amorphous As46Ge11Te43 was studied in ML-r²SCAN with HSE06's shift (remark: a learned potential made the glass; this method failed a lab check), where its estimated Tauc gap equals 0.71 eV.

Within ML-r²SCAN+rVV10, C10H6Cl6HgN2 [P1, no. 1] is found to have an electron effective mass of 3.3 m_e.

N on the Ga site in ordered Ga0.375Al0.625N [I-43m, no. 217] (growth conditions giving the lowest defect formation energy) was studied in ML-r²SCAN with HSE06 band edges (remark: further charges may be stable), where its formation energy with Fermi level in mid gap equals 8.60 eV.

A missing F atom in LaRhF6 [R-3, no. 148] was studied in ML-r²SCAN with HSE06 band edges (remark: further charges may be stable), where its transition level above valence band (+1/0) equals 1.57 eV.